Approximate values: calculated results with some random noise added.

Entry for single-layer WSi2N4 on an Y(0001) electrode (remark: the sheet didn't stay whole; this method failed a lab check: a barrier's change between two contacts, against spectra): approximate r2SCAN+rVV10 with HSE06 band edges Schottky barrier Φp = 1.0 eV.
The approximate r2SCAN+rVV10 with HSE06 band edges result for the Schottky barrier Φp of single-layer HfS2 on a Ru(10-11) electrode (remark: this method failed a lab check: a barrier's change between two contacts, against spectra) is 1.17 eV.
Approximate r2SCAN with HSE06 band edges predicts the Schottky barrier Φp for Pt3V on amorphous ZrO2 (remark: a learned potential made the glass; doubtful) to be 3.23 eV.
Approximate r2SCAN with HSE06 band edges Schottky barrier Φp for VIr3 on 3C-SiC(110) (remark: this method failed its lab check): about 1.25 eV.
